Estimates, from a fitted model

ML-estimated thermal conductivity k (Re3S4Cl): 2.48 W/mK
At room temperature the ML-estimated room-temperature thermal conductivity of NdAlSi2 is approximately 26 W m⁻¹ K⁻¹.